Machine-learning estimates (not calculations)

When MnRuAl3 (P4mm, no. 99) is calculated with ML-r2SCAN, the resistivity–mean free path product along the worst axis is 51 ×10⁻¹⁶ Ω m².